Estimates for ideal, clean interfaces

## AlInP₂(100) [P4̄m2] [zincblende (110)]/Rb₂PbCl₆(110) [Fm3̄m] stack
ML-r2SCAN+rVV10 results
work of separation W_sep: 1.06 J/m^2

## ZnGa₂O₄(100) [Fd3̄m]/Pb₂OClF(010) [Cmme] stack
ML-r2SCAN+rVV10 results
work of separation W_sep: 0.97 J/m^2